Rough figures, taken from calculations and perturbed at random

Crystal & Symmetry & Case & Functional & Remark & Result \\
\hline
ferroelectric orthorhombic HfO$_2$ & - & Ta-on-Hf substitution paired with a Mg-on-Hf substitution & approximate HSE06 hybrid DFT & some electrons of Mg_Hf–Ta_Hf(-6) may be the host's own; Mg_Hf–Ta_Hf(-6) may not be converged; some electrons of Mg_Hf–Ta_Hf(-7) may be the host's own; Mg_Hf–Ta_Hf(-7) may not be converged & trap level E$_t$ − E$_v$ (7−/6−) 5.9 eV \\
BN & P6$_3$/mmc & migration of the Cr interstitial, hexagonal, q = 0 & approximate HSE06 hybrid DFT & At the highest saddle the closed shell isn't the lowest electronic state; If the spin changes on the way, to 4 unpaired electrons, the barrier in r2SCAN could be as low as 0.35 eV; If the spin changes on the way, to 4 unpaired electrons, the barrier in HSE06 could be as low as 0.19 eV; If the spin changes on the way, to 2 unpaired electrons, the barrier in r2SCAN in the smaller cell could be as low as 1.31 eV & migration barrier in the (0 0 1) plane 2.49 eV \\